La2Se3 (P21/c), Se on La's site, in the growth that favours it most | ML-r2SCAN+rVV10 with HSE06 band edges (remark: further charges may be stable) | ΔE<sub>f</sub>(q = +1) with the Fermi energy at the VBM: 1.21 eV
AgCuZnSnSb<sub>4</sub> (I-4), antisite Zn on the Cu sublattice, in the growth that favours it most | ML-r2SCAN+rVV10 with HSE06 band edges (remark: further charges may be stable) | ΔE<sub>f</sub>(q = +1) with the Fermi energy at the VBM: 0.10 eV
Tb2Ti2O5S2 (I4/mmm), V on Ti's site, in the growth that favours it most | ML-r2SCAN with HSE06 band edges (remark: further charges may be stable) | ΔE<sub>f</sub>(q = +1) with the Fermi energy at the VBM: 0.10 eV
ordered Mg<sub>0.4</sub>Cd<sub>0.6</sub>O (I-4m2), Mg vacancy, in the growth that favours it most | ML-r2SCAN+rVV10 with HSE06 band edges (remark: further charges may be stable) | ΔE<sub>f</sub>(q = +1) with the Fermi energy at the VBM: 3.73 eV